At the ML-r2SCAN+rVV10 level, the (0001) face of trigonal MgBeP2O6 [P-31c] shows an ionization potential of 6.47 eV.
According to ML-r²SCAN, tetragonal TaTiRh14 [P4/mmm] has a plasma frequency of 5.41 eV.